# Surrogate-model predictions for materials that may not exist (not first-principles results)

tin telluride [#63], (001) facet by ML-r2SCAN+rVV10 -> E$_{surf}$ 0.33 J/m²
Ir$_2$AsO$_5$ [#10], (001) facet by ML-r2SCAN+rVV10 -> E$_{surf}$ 0.35 J/m²
CuCo [#227], (211) facet by ML-DFT-r2SCAN -> E$_{surf}$ 2.15 J/m²
SRO [#148], (0001) facet by ML-DFT-r2SCAN -> E$_{surf}$ 0.78 J/m²
Ca$_5$In$_2$Ga [#140], (101) facet by ML-DFT (LDA) -> E$_{surf}$ 0.74 J/m²
Ba$_3$Sn$_7$Au$_8$ [#65], (110) facet by ML-DFT-r2SCAN -> E$_{surf}$ 0.59 J/m²
RhS$_5$ [#63], (010) facet by ML-r2SCAN+D4 -> E$_{surf}$ 0.10 J/m²
La$_5$Tb$_4$NbGe$_{12}$ [#143], (10$\bar{1}$1) facet by ML-DFT-r2SCAN -> E$_{surf}$ 1.01 J/m²